Machine-learning estimates, not calculations

At the ML-estimated r2SCAN+rVV10 level, Pnma PdSi(101) on Fm-3m BaSe(100) (remark: this method failed a lab check: work of separation) shows a separation work of 0.81 J/m².